Machine-learning estimates, not calculations

compound	symmetry	system	theory	result
HfO2	Pca21	In migration by the vacancy mechanism, polar orthorhombic, on Hf's site, paired with a vacancy of Hf, charge -5	ML-r²SCAN	migration barrier 2.41 eV
α-aluminum(III) oxide	R3̄c, No. 167	I–N defect pair (IO–NO)	ML-estimated HSE	pair binding energy (energy cost of separating the pair) for (I_O-N_O)⁺ formed from I_O⁺ + N_O⁰ 0.56 eV